Machine-learning estimates, not calculations

Crystal; Space group; Case; Functional; Result
Hf0.5Zr0.5O2 in hafnia's polar orthorhombic form, with Hf and Zr in alternate (001) planes; -; complex of N in place of one O atom and a F atom at an interstitial site; surrogate HSE06; binding energy (positive if they attract) (N_O(+3) + F_i(-1) → N_O–F_i(+2)) 1.52 eV
quartz (SiO2); P3221; 1NN complex of the Al_Si substitutional defect with Y at a site normally held by Si; ML-estimated HSE06; binding energy of the 0 complex 1.17 eV
bulk hexagonal BN; -; Ba on B's site next to In on B's site; surrogate HSE06; binding energy (attraction positive) for Ba_B(-1) + In_B(0) → Ba_B–In_B(-1) 0.54 eV
4H-SiC; -; nearest-neighbor pair of substitutional I on the C sublattice and Be in place of one Si atom; ML-predicted HSE06; reaction energy gain for Be_Si(-2) + I_C(+2) → Be_Si–I_C(0) 3.68 eV